Properties predicted by machine learning for materials that may not exist (not first-principles results)

ZrTiC$_2$S$_2$N$_2$O$_2$ (R3, rhombohedral) by ML-r2SCAN+SOC => valence spin splitting 1.46 meV
Fe3O2(OH)4F (P21) by ML-HSE06+D3 => density 3.89 g/cm³
Ac3Al2RhO9 (P-3m1) by ML-r2SCAN meta-GGA => predicted least direct gap slope with log volume -3.71 eV
KV5S8 (Cm), at 300 K by ML-r2SCAN meta-GGA => lattice thermal conductivity 3.7 W/(m K)
indium gallium iridium oxide InGa$_7$Ir$_8$O$_{28}$ (Fd$\bar{3}$m, cubic) by ML-r2SCAN meta-GGA => log moment slope with log volume 0.78
Ba(BH$_4$)$_2$ (I$\bar{4}$2d, tetragonal) by ML-r2SCAN shifted to the HSE06 gap => refractive index at 589 nm (across c) 1.66
potassium niobium molybdenum selenide K$_6$NbMoSe$_8$ (P222, orthorhombic) by ML-r2SCAN meta-GGA => size of hydrostatic d 0.22 pC/N
Ca-Au compound CaAu$_3$ (Pmmn, orthorhombic) by ML-r2SCAN meta-GGA => volume 20.2 Å³ per atom
IrSe (P63/mmc) by ML-r2SCAN meta-GGA => absorption of a small sphere in water (400 to 700 nm) 18.4 μm²/μm³
Rb$_2$SI$_2$Br$_4$ (I4/m, tetragonal) by ML-r2SCAN+rVV10 => cohesive energy with spin-orbit coupling 2.32 eV/atom
europium hafnium zirconium oxide Eu$_2$Hf$_7$Zr$_3$O$_{23}$ (P2$_1$, monoclinic) by ML-r2SCAN meta-GGA => Debye temperature of the mean phonon frequency 665 K
Fr2PoO3 (P-42m) by ML-r2SCAN+rVV10 shifted to the HSE06 gap => refractive index at 589 nm (along c) 1.87
Eu$_6$P$_3$Br$_2$F (C2/c, monoclinic) by ML-r2SCAN+rVV10 => elastic constant (C11) 80 GPa
mercury chromium oxide Hg$_2$CrO$_5$ (I4$_1$/a, tetragonal) by ML-r2SCAN meta-GGA => lead of parallel spins over the best other order -3 meV per magnetic atom
C$_{12}$H$_{18}$O$_4$ (P2$_1$/c, monoclinic) by ML-r2SCAN+SOC => conduction spin splitting 0.0 meV
La-Pd-Pt compound La$_5$Pd$_4$Pt (P4/mmm, tetragonal) by ML-r2SCAN meta-GGA => width of hyperbolic range 0.000 eV